Machine-learning estimates, not calculations

compound, functional, remark, work of separation per unit area [J/m2]
ZrB₂(112̄0) on a NaTmS₂(101̄4) substrate, ML-predicted r2SCAN+rVV10, this method failed a lab check: work of separation, 1.45
Ti₃AlC(100) on a Rb₂P₃(111) substrate, ML-predicted r2SCAN+rVV10, this method failed a lab check: work of separation, 1.56
Au(110) on a Sc₂S₃(001) substrate, ML-predicted r2SCAN+rVV10, this method failed a lab check: work of separation, 1.11
P63/mmc Be(10-11) on P-3m1 SrMg2As2(10-11), ML-predicted r2SCAN+rVV10, this method failed a lab check: work of separation, 0.95
I4/mcm CoSn2(100) on 4H SiC(0001)B, ML-predicted r2SCAN+rVV10, this method failed a lab check: work of separation, 2.45
V₅Si₃(110) on a HfMo₂(110) substrate, ML-predicted r2SCAN+rVV10, -, 4.78
BaS₃(100) on a CaGa₂As₂(112̄0) substrate, ML-predicted r2SCAN+rVV10, -, 0.91
Sc₂Te₃(001) on a CaMg₂N₂(101̄1) substrate, ML-predicted r2SCAN+rVV10, -, 0.94
P6/mmm LaCu2(10-11) on P63/mmc Mg(10-10), ML-predicted r2SCAN+rVV10, -, 1.8
Nb₅B₆(010) on a t-ZrO₂(001) substrate, ML-predicted r2SCAN+rVV10, this method failed a lab check: work of separation, 2.59
Pnnm FeAs2(101) on P213 ZrOS(100), ML-predicted r2SCAN+rVV10, -, 1.63
monoclinic MoO₂(101̄) on a LaRu₂(110) substrate, ML-predicted r2SCAN+rVV10, -, 2.42